These calculated values have been blurred a little, so none is exact

Within approximate HSE06, lanthanum on the aluminum site next to lanthanum replacing an aluminum atom in α-Al2O3 [R-3c] is found to have a binding energy for La_Al(+1) + La_Al(+1) → La_Al–La_Al(+2) of -0.16 eV.